Surrogate-model predictions

monoclinic HfO2 in P21/c, complex of As at an O site and F on the O site; ML-predicted HSE06; defect-pair binding energy for As_O(+1) + F_O(+1) → As_O–F_O(+2): 0.17 eV